Machine-learning estimates for materials that may not exist (not simulated directly).

At the ML-r²SCAN shifted to the HSE06 gap+SOC level, AcLiN6Sc2Zr2 (R3) shows a refractive index n in the crystallographic c direction at λ = 589 nm of 3.06.